compound  symmetry  theory  remark  highest zone-center phonon frequency [cm⁻¹]
Li$_{6}$PS$_{5}$Br  Cc  ML-r2SCAN meta-GGA  without LO-TO splitting  579
Ag2Ga2Te3Se  C2  ML-r²SCAN+rVV10  without LO-TO splitting  230